{"compound": "amorphous W79Y21 oxynitride with 95% N", "method": "ML-r2SCAN with HSE06's shift", "remark": "a learned potential made the glass; this method failed a lab check", "predicted optical band gap (Tauc) [eV]": 2.82}
{"compound": "amorphous Ta83Nb17 oxide", "method": "ML-r2SCAN with HSE06's shift", "remark": "a learned potential made the glass; this method failed a lab check", "predicted optical band gap (Tauc) [eV]": 4.46}
{"compound": "amorphous Ge31La19S10Te40", "method": "ML-r2SCAN with HSE06's shift", "remark": "a learned potential made the glass; this method failed a lab check", "predicted optical band gap (Tauc) [eV]": 0.99}
{"compound": "amorphous Sb48Se4Si25Te23", "method": "ML-r2SCAN with HSE06's shift", "remark": "a learned potential made the glass; this method failed a lab check", "predicted optical band gap (Tauc) [eV]": 0.41}
{"compound": "amorphous Ta0.82Si0.1Zr0.08O2.41", "method": "ML-r2SCAN with HSE06's shift", "remark": "a learned potential made the glass; this method failed a lab check", "predicted optical band gap (Tauc) [eV]": 4.75}
{"compound": "amorphous Sb17Te61Se22", "method": "ML-r2SCAN with HSE06's shift", "remark": "a learned potential made the glass; this method failed a lab check", "predicted optical band gap (Tauc) [eV]": 0.61}
{"compound": "amorphous Ir53Hf27Nb20 oxide", "method": "ML-r2SCAN with HSE06's shift", "remark": "a learned potential made the glass; this method failed a lab check", "predicted optical band gap (Tauc) [eV]": 3.77}
{"compound": "amorphous P45Te55", "method": "ML-r2SCAN with HSE06's shift", "remark": "a learned potential made the glass; this method failed a lab check", "predicted optical band gap (Tauc) [eV]": 0.59}
{"compound": "amorphous Ga15S22Sb18Se45", "method": "ML-r2SCAN with HSE06's shift", "remark": "a learned potential made the glass; this method failed a lab check", "predicted optical band gap (Tauc) [eV]": 1.56}
{"compound": "amorphous Si0.65La0.19Mg0.12K0.04O1.725", "method": "ML-r2SCAN with HSE06's shift", "remark": "a learned potential made the glass; this method failed a lab check", "predicted optical band gap (Tauc) [eV]": 6.58}
{"compound": "amorphous Nb18Te42Se40", "method": "ML-r2SCAN with HSE06's shift", "remark": "a learned potential made the glass; this method failed a lab check", "predicted optical band gap (Tauc) [eV]": 0.94}
{"compound": "amorphous Hf0.79La0.21OxNy (N/(N+O) = 0.13)", "method": "ML-r2SCAN with HSE06's shift", "remark": "a learned potential made the glass; this method failed a lab check", "predicted optical band gap (Tauc) [eV]": 4.16}
{"compound": "amorphous Si0.46Al0.29Y0.25OxNy (N/(N+O) = 0.11)", "method": "ML-r2SCAN with HSE06's shift", "remark": "a learned potential made the glass; this method failed a lab check", "predicted optical band gap (Tauc) [eV]": 5.56}
{"compound": "amorphous Ga0.75Al0.18Zr0.07OxNy (N/(N+O) = 0.25)", "method": "ML-r2SCAN with HSE06's shift", "remark": "a learned potential made the glass; this method failed a lab check", "predicted optical band gap (Tauc) [eV]": 3.35}
{"compound": "amorphous Co51Ta49 oxide", "method": "ML-r2SCAN with HSE06's shift", "remark": "a learned potential made the glass; this method failed a lab check", "predicted optical band gap (Tauc) [eV]": 4.33}
{"compound": "amorphous Nb0.74Bi0.26O2.24", "method": "ML-r2SCAN with HSE06's shift", "remark": "a learned potential made the glass; this method failed a lab check", "predicted optical band gap (Tauc) [eV]": 3.93}